Surrogate-model predictions

wurtzite AlN, complex of a manganese atom occupying an aluminum site and tungsten replacing an aluminum atom by ML-HSE06 -> neutral binding energy 2.45 eV
rutile TiO2 [P42/mnm], nearest-neighbor pair of a F atom at an interstitial site and Mg on the Ti site by ML-estimated HSE06 -> binding energy for Mg_Ti(-2) + F_i(0) → Mg_Ti–F_i(-2) 0.27 eV
θ-Al2O3 [C2/m], Ga on the Al site paired with a Zr atom occupying an Al site by ML-estimated HSE06 -> pair binding energy at total charge +1 0.02 eV